formula; method; interface energy per unit area [J/m²]
InAlAs2(110)/BeCu interface; ML-r²SCAN; 1.3
HfN on CdS(000-1); ML-r²SCAN; 0.2